Surrogate-model predictions

According to ML-HSE, In on Zr's site next to interstitial F in monoclinic ZrO2 in P21/c has a pair binding energy (In_Zr^0 + F_i^0 ⇌ (In_Zr-F_i)^0, positive means attraction) of 1.46 eV.
At the ML-HSE level, the Na_Ga–N_O complex in beta-gallia in C2/m, #12 (remark: shallow levels aren't counted) shows an acceptor level (−/0) above Ev of 2.34 eV.
According to ML-HSE, the N_i–B_In complex in bixbyite indium sesquioxide in Ia-3, #206 has a pair binding energy (B_In^0 + N_i^+ ⇌ (B_In-N_i)^+, positive means attraction) of 1.4 eV.
According to surrogate HSE, Nb on Si's site next to interstitial Na in alpha-quartz SiO2 in P3221 has a pair binding energy (Nb_Si^0 + Na_i^+ ⇌ (Nb_Si-Na_i)^+, positive means attraction) of 0.29 eV.
According to estimated HSE, the C_i–Sn_Hf complex in monoclinic hafnium dioxide has a pair binding energy (Sn_Hf^0 + C_i^+ ⇌ (Sn_Hf-C_i)^+, positive means attraction) of 0.34 eV.
At the ML-estimated HSE level, migration of the chromium interstitial in zinc-blende cadmium telluride in F-43m, #216 (1+ charge state) shows a migration barrier of 0.48 eV.
At the ML-predicted HSE level, Cu on Zr's site next to S on O's site in HfZrO4 in Pc (an ordered alloy) shows a pair binding energy (Fermi level at the host's own trapped hole's level, positive means attraction) of 2.96 eV.
At the surrogate HSE level, the Te_O–Sc_Ti complex in anatase titania shows a pair binding energy (Sc_Ti^- + Te_O^4+ ⇌ (Sc_Ti-Te_O)^3+, positive means attraction) of 0.73 eV.
According to surrogate HSE, V_C-mediated Re_C diffusion in 4H-silicon carbide in P6_3mc, #186 (1+ charge state) has a migration barrier of 5.29 eV.
At the ML-HSE level, Sc migration by the interstitial mechanism in InGaZnO4 in P2/m (ordered crystalline, charge +3) shows a migration barrier of 1.33 eV.
According to ML-r²SCAN, K migration by the interstitial mechanism in Ge in Fd-3m (diamond-cubic, charge +1) has a migration barrier of 1.32 eV.
At the estimated HSE level, the V_La–Ba_La complex in hexagonal lanthanum(III) oxide in P-3m1, #164 (remark: shallow levels aren't counted) shows a double acceptor level (2−/−) below Ec of 4.05 eV.
According to surrogate HSE, the F_i–Ti_Ge complex in rutile germanium oxide in P4_2/mnm, #136 (remark: shallow levels aren't counted) has a donor level (0/+) above Ev of 0.41 eV.
At the surrogate r²SCAN level, V_Ga-mediated Cu_Ga diffusion in zinc-blende gallium antimonide in F-43m, #216 (2- charge state) shows a migration barrier of 1.53 eV.
According to ML-predicted HSE, the Na_Al–Ge_Al complex in α-aluminium oxide in R-3c, #167 has a pair binding energy (Ge_Al^+ + Na_Al^2- ⇌ (Ge_Al-Na_Al)^-, positive means attraction) of 1.17 eV.
According to ML-predicted HSE, the Mn_i–Sb_Si complex in disilicon dinitride oxide (Si2N2O) in Cmc2_1, #36 has a pair binding energy (Sb_Si^- + Mn_i^- ⇌ (Sb_Si-Mn_i)^2-, positive means attraction) of 1.16 eV.